Estimates, from a fitted model

ML-estimated Debye temperature [K]
Pr5Pd2In4 is 209
Ni1 O4 Sr1 Y1 is 435
Nb₀.₄₆Mo₀.₅₄ is 375
LuZnAg4 is 221
Fe₀.₇₃Co₀.₂₇Sb₂S₄ is 243
Mn2 N2 Nb1 (Cc, #9) is 496
Co2 In1 La2 is 212
Ba1 Pd13 is 257
Co2 Ge2 Ti1 is 416
Cr₀.₅₇Fe₁.₄₃As is 335
Gd1 Sb1 Sc1 is 255
Ba₀.₄₂Ni₄Sb₁₀.₅Sn₁.₅ is 254
Co2 Ge1 Sc1 is 440
In13 S1 is 127
Mn2 Sr1 is 241
Ge1 Te3 Tm1 (R3̄, #148) is 169